Machine-learning estimates, not calculations

1. carbon (C) (space group Fd-3m), nickel-tin pair (Ni_i–Sn_C): ML-predicted HSE (remark: shallow levels aren't counted) (+1/0) thermodynamic transition level below the conduction band edge 3.2 eV
2. periclase (magnesium oxide), scandium-germanium pair (ScMg–GeMg): ML-estimated HSE pair binding energy (energy cost of separating the pair) for Fermi energy at the valence band edge -0.77 eV
3. β-silicon nitride, nitrogen-strontium pair (N_i–Sr_Si): surrogate HSE (remark: shallow levels aren't counted) (0/-1) thermodynamic transition level above the valence band edge 1.92 eV
4. cubic indium(III) oxide, tungsten-copper pair (WIn–CuIn): surrogate HSE (remark: shallow levels aren't counted) (+3/+2) thermodynamic transition level above the valence band edge 0.24 eV
5. YF3 (space group Pnma), La migration by the interstitial mechanism, orthorhombic, charge +3: ML-estimated r²SCAN migration barrier 2.02 eV
6. cubic gallium antimonide, titanium-lithium pair (TiGa–LiGa): surrogate HSE pair binding energy (energy cost of separating the pair) for (Li_Ga–Ti_Ga)⁻¹ from Li_Ga⁻² + Ti_Ga⁺¹ 0.46 eV
7. monoclinic hafnia, phosphorus-lanthanum pair (PHf–LaHf): surrogate HSE (remark: shallow levels aren't counted) (+1/0) thermodynamic transition level above the valence band edge 0.83 eV
8. monoclinic gallium(III) oxide, titanium-tantalum pair (TiGa–TaGa): ML-estimated HSE pair binding energy (energy cost of separating the pair) for (Ta_Ga–Ti_Ga)⁰ from Ta_Ga⁰ + Ti_Ga⁰ 0.08 eV
9. wurtzite aluminum nitride (space group P6_3mc), manganese-silver pair (MnAl–AgAl): ML-predicted HSE (remark: shallow levels aren't counted) (+2/+1) thermodynamic transition level above the valence band edge 0.23 eV
10. bixbyite yttria, interstitial boron diffusion, q=+1: surrogate HSE migration barrier 1.63 eV
11. 2H-molybdenum disulphide (space group P6_3/mmc), tantalum-calcium pair (TaMo–CaMo): surrogate HSE pair binding energy (energy cost of separating the pair) for neutral pair from neutral constituents 0.46 eV
12. 4H-silicon carbide, nitrogen-beryllium pair (N_i–Be_Si): estimated HSE (remark: shallow levels aren't counted) (0/-1) thermodynamic transition level above the valence band edge 1.41 eV
13. BN (space group F-43m), Co migration by the interstitial mechanism, zinc-blende, charge 0: ML-r²SCAN migration barrier 0.71 eV
14. diamond cubic Si (space group Fd-3m), interstitial Cu next to interstitial Li: surrogate HSE pair binding energy (energy cost of separating the pair) for (Cu_i–Li_i)⁺¹ from Cu_i⁰ + Li_i⁺¹ 0.2 eV
15. ZnSe (space group F-43m), Zr migration by the interstitial mechanism, zinc-blende, charge 0: estimated r²SCAN migration barrier 1.21 eV
16. α-quartz SiO2 (space group P3221), B on Si's site next to Fe on Si's site: ML-HSE pair binding energy (energy cost of separating the pair) for (B_Si–Fe_Si)⁻¹ from B_Si⁻¹ + Fe_Si⁰ 0.66 eV
17. diamond-cubic germanium, interstitial gallium diffusion, q=+3: surrogate r²SCAN migration barrier 0.78 eV
18. zinc-blende indium phosphide (space group F-43m), sulfur-chlorine pair (SP–ClP): surrogate HSE (remark: shallow levels aren't counted) (+3/+1) thermodynamic transition level below the conduction band edge 0.56 eV
19. anatase titanium dioxide, interstitial iron diffusion, q=+1: estimated r²SCAN migration barrier 0.81 eV
20. zinc-blende SiGe (space group F-43m), Lu on Ge's site next to P on Si's site, an ordered alloy: ML-estimated HSE pair binding energy (energy cost of separating the pair) for neutral pair from neutral constituents 1.76 eV
21. CuAu-type In0.5Ga0.5As, fluorine-boron pair (FAs–BIn), long-range-ordered alloy: ML-predicted HSE pair binding energy (energy cost of separating the pair) for (B_In–F_As)⁰ from B_In⁰ + F_As⁰ 0.47 eV
22. WS2 (space group P63/mmc), Hf migration by the interstitial mechanism, bulk 2H, charge +2: ML-estimated HSE migration barrier 1.62 eV
23. cuprite (copper(I) oxide), nitrogen-hafnium pair (N_i–Hf_Cu): ML-predicted HSE pair binding energy (energy cost of separating the pair) for Fermi energy at the valence band edge 0.11 eV
24. disilicon dinitride oxide (Si2N2O) (space group Cmc2_1), nickel-vacancy pair (Ni_i–Vac_Si): estimated HSE (remark: shallow levels aren't counted) (-2/-3) thermodynamic transition level below the conduction band edge 1.77 eV